| Formula | Space group | Theory | Estimated band-gap energy [eV] |
|---|---|---|---|
| monoclinic La4Cu3Bi8 | Pm | ML-r2SCAN+rVV10 | 0.00 |
| monoclinic Cs3Lu3SnPo6 | C2/c | ML-r2SCAN+rVV10 | 0.94 |
| monoclinic Sr2Ir2Ga3 | C2/m | ML-r²SCAN | 0.00 |
| monoclinic Mg35Mn4GeO40 | C2/m | ML-r2SCAN+U | 2.76 |
| Ga4Si | I41/a | ML-r²SCAN | 0.00 |
| CaTa3S6 | P63/mcm | ML-r²SCAN | 0.00 |
| Co2NiAl3 | P-3m1 | ML-r²SCAN | 0.00 |
| hexagonal Pd2B5N4 | P6_3/mmc | ML-r²SCAN | 0.00 |